Estimates for ideal, clean interfaces

Crystal, Method, Remark, Result
BeS(110) [F-43m]/ZrCl2(0001) [R3m] stack, ML-predicted r2SCAN+rVV10, -, work of separation per unit area 0.3 J/m2
Ag2BaS2(0001) [P-3m1]/WSe2(0001) [P63/mmc] stack, ML-predicted r2SCAN+rVV10, -, work of separation per unit area 0.5 J/m2
Al(111) [Fm-3m]/LaCuO2(11-20) [R-3m] stack, ML-predicted r2SCAN+rVV10, this method failed a lab check: work of separation, work of separation per unit area 1.2 J/m2
Pm(0001) [P63/mmc]/LaMg(110) [Pm-3m] stack, ML-predicted r2SCAN+rVV10, -, work of separation per unit area 1.9 J/m2
Pd(110) [Fm-3m]/MgO(100) [Fm-3m] stack, ML-predicted r2SCAN+rVV10, this method failed a lab check: work of separation, work of separation per unit area 1.1 J/m2
AgInO2(01-12) [R-3m]/MgSe2(100) [Pa-3] stack, ML-predicted r2SCAN+rVV10, -, work of separation per unit area 1 J/m2
MgCu2(111) [Fd-3m]/RuGa2(010) [Fddd] stack, ML-predicted r2SCAN+rVV10, this method failed a lab check: work of separation, work of separation per unit area 3.5 J/m2
Os(0001)/Ti-terminated Ti2SC(0001) (211 MAX type) interface, ML-predicted r2SCAN+rVV10, "this method has passed no lab check, and failed one on pairs that react", interface separation energy 5.7 J/m2